# Machine-learning estimates (not calculations)

## cubic CeP4Cd in F-43m, (110) surface
ML-RPBE results
carbon adsorption energy calculated with the RPBE functional: 3.1 eV

## monoclinic NaSrSi2O6 in C2/c, (100) surface
an ML model of the study of adsorption in HSE06+D4 (starting from r2SCAN's structures) results
OH adsorption energy (HSE06+D4): 1.2 eV

## trigonal Ta2NiSe6 in P-3m1, (10-12) surface
ML-r2SCAN results
adsorption energy E_ads of F at the r2SCAN level: -0.1 eV

## monoclinic Sm3YO6 in P21/c, (001) surface
an ML model of the study of adsorption in HSE06 (starting from r2SCAN's structures) results
H2O adsorption energy (HSE06): -0.9 eV

## rhombohedral Sb3O2 in R32, (0001) surface
ML-BEEF-vdW, on RPBE's structures results
BEEF-vdW-computed energy of adsorption for CO: -0.1 eV

## Ta4Nb2Au3C3 in C2/c, (31-1) surface
ML-r2SCAN results
adsorption energy E_ads of H at the r2SCAN level: -0.9 eV

## Ti28Au12Si2N21 in P-3, (0001) surface
an ML model of the study of adsorption in HSE06 (starting from r2SCAN's structures) results
Ead of Cl using HSE06: -0.7 eV

## LuCuHfS4 in P4122, (001) surface
ML-RPBE results
nitrogen adsorption energy calculated with the RPBE functional: 1.6 eV

## tetragonal MgTl2SiP4 in I-4, (100) surface
an ML model of the study of adsorption in HSE06 (starting from r2SCAN's structures) results
Ead of H using HSE06: -0.3 eV

## rhombohedral CuFeO2 (cuprous ferrite) in R-3, (10-10) surface
ML-RPBE results
*H2O adsorption energy ΔE from RPBE: -0.5 eV

## orthorhombic InRu in Cmmm, (001) surface
an ML model of the study of adsorption in HSE06+D4 (starting from r2SCAN+rVV10's structures) results
CO adsorption energy (HSE06+D4): -1.6 eV

## SmThTi6AsC3N in C2, (101) surface
ML-RPBE results
nitrogen adsorption energy calculated with the RPBE functional: -2.5 eV

## orthorhombic Ag3PSe4 in Pmn21, (010) surface
ML-r2SCAN results
adsorption energy of CO calculated with the r²SCAN functional: -0.3 eV

## hexagonal InZr3N2 in P63/mmc, (0001) surface
ML-r2SCAN results
adsorption energy E_ads of S at the r2SCAN level: -3.9 eV

## rhombohedral MgMnSe2 in R3m, (11-20) surface
ML-RPBE results
hydrogen adsorption energy calculated with the RPBE functional: 1.5 eV

## orthorhombic Fe2Ge in Pnma, (120) surface
an ML model of the study of adsorption in HSE06+D4 (starting from r2SCAN's structures) results
CO adsorption energy (HSE06+D4): -1.8 eV